Estimates, from a fitted model

Columns: ML-estimated band gap [electron volts]; ML-estimated Debye temperature [K]; ML-estimated room-temperature thermal conductivity [W/(m K)]; ML-estimated hardness [GPa]; ML-estimated volume per atom [Å³]
C3O4Sm4: 2.34 328 3.6 8.2 15.46
CoIn2Te4: 0.88 176 1.7 1.97 31.5
Ba1.51Sr0.49ZnWO6: 3.63 351 2.3 8.5 13.34
Li0.96Ge2N3O0.04 (Cmc2_1, #36): 3.95 639 19 13.7 11.16
Cd0.9766Hg0.0234Te: 1.36 158 3.1 0.62 33.3
Cs0.15Rb0.85BaF3: 9.75 237 1.4 0.93 22.2
Ca5Co2Cr2O16Sr2: 1.34 414 1.7 5.8 13.06
Cu4Se6Tl3Y: 0.81 175 0.55 1.16 23.0
In0.09Ga0.91As: 1.28 328 13 6.2 23.1
Bi12.9Er0.1S17Br3: 1.18 177 0.66 0.95 25.6
SiO1.88S0.12: 7.31 536 4.7 9.2 14.50
CeK8O6 (R-3, #148): 3.06 318 2.0 1.72 20.3
Nb0.12Li1.88CdGeS4: 2.88 295 2.5 2.56 21.4
BiI3O2Sn2: 1.55 139 0.70 1.16 29.2
CdO0.87F0.13: 2.70 313 4.0 3.66 13.53
AlAg2SbS4: 2.16 202 0.34 1.61 22.3
Ba1.92Zn0.08B6H4O13: 5.82 367 1.9 3.98 10.41
Ni2.7Sr0.3V2O8: 2.23 524 4.4 8.1 11.06
VCuO2: 1.76 446 5.0 6.4 10.87
Na3Si0.75Ge0.25Te3: 2.02 166 0.63 1.32 31.1
Ag9PrS6: 1.15 179 0.29 0.85 20.4
AuRbS4 (P2_1/m, #11): 1.98 161 1.2 1.15 26.3
SrZr(VO4)2: 2.91 391 3.0 5.4 14.80
Li0.97Na0.03GaO2: 5.56 538 11 5.7 10.91
AgCd3Ga7S2Se12: 2.19 226 1.2 2.54 24.9
BiInS3: 1.39 213 0.8 1.48 23.6
Cd3Sb1.78Bi0.22 (P-3m1, #164): 0.15 142 0.74 0.79 27.9
Eu0.96Ba0.04CdSiSe4: 2.43 199 1.0 2.10 26.8
In0.1Al0.94As0.06P0.9: 2.26 462 12 6.3 21.1
Eu0.6Sr0.4In2As2 (P6_3/mmc, #194): 0.15 222 2.3 3.10 27.4
AlBa4SmSrTe8: 1.66 168 0.49 1.89 36.2
GaRbS6Si2 (R-3m, #166): 3.45 259 1.2 3.14 24.2